# Learned estimates of DFT results for real and hypothetical materials

According to ML-r2SCAN with HSE06 band edges, the PdBi₂/Si(110) metal-semiconductor junction, with interfacial Pt (remark: this method failed a lab check) has a φBn of 0.70 eV.